Output of a DFT surrogate for known or invented materials (not simulated directly)

Formula, Symmetry, Method, Interband part of Im ε(ω) at a photon energy of 0.5 eV
Pd4Au2Zn, R-3m, ML-r²SCAN, 67
Yb2Sc6ReGe15N2, P4/mmm, ML-r²SCAN, 78
LaRhIn4, Cmcm, ML-r²SCAN, 68
TiNiSi, I4/mmm, ML-r²SCAN, 50
TiMn4Si2, P42/mnm, ML-r²SCAN, 58
Zr2Ni2Zn, P4/mbm, ML-r²SCAN, 77
Sr8La3BiN8, P63/mcm, ML-r²SCAN, 4.6
SrZnSn5, I4/mmm, ML-r²SCAN, 110
Nb5Zn4Ge4, I4/m, ML-r²SCAN, 55
CaIrIn2, Pmmm, ML-r²SCAN, 33.2
Ca2Ni3ZnSb4, P-4m2, ML-r²SCAN, 54
MnGe3, Pm-3m, ML-r²SCAN, 99
YGaCo2, P4/nmm, ML-r²SCAN, 50
MgLaRhIn, P4mm, ML-r²SCAN, 55
Tb2SeGe6, Fm-3m, ML-r²SCAN, 50
Ta3CuMg3Ge2, P-62m, ML-r²SCAN, 41.6
MgAgAuIn, F-43m, ML-r²SCAN, 34.3
Y3NbIr12, R-3m, ML-r²SCAN, 109
ScSnIrPt, P4mm, ML-r²SCAN, 53
Ti4Mn2V12In3S32, F-43m, ML-r²SCAN, 5.5
OMgNi, Cmcm, ML-r²SCAN, 10.0
Al20In2Sn3Rh25, P3m1, ML-r²SCAN, 48
Ca5AuSn3, P63/mcm, ML-r²SCAN, 29.4
ZrPd3B2, P6/mmm, ML-r²SCAN, 51
Ba3Cu6In5, Immm, ML-r²SCAN, 72
CaMg2In, F-43m, ML-r²SCAN, 16.1
SrGaSn, P-3m1, ML-r²SCAN, 5.3
Mg4In3Sn, Pmma, ML-r²SCAN, 137
MnFe3NiIr3, Fmm2, ML-r²SCAN, 83
La4PtTe2S, P2/m, ML-r²SCAN+rVV10, 41.5
InPd3, Pm-3m, ML-r²SCAN, 24.7
BaSr3Ge2Ir2Pd2, P4/nmm, ML-r²SCAN, 23.6